# Output of a DFT surrogate (not simulated directly)

ML-r2SCAN, from the Fermi surface gives ScTe₂ in Pnma a mean plasma energy ħω_p of 2.75 eV. ML-r2SCAN+rVV10 with HSE06 band edges predicts that Pm-3m LaCd(100) on Fm-3m CaSe(100) (remark: this method failed a lab check) has a Schottky barrier height for electrons of 0.23 eV.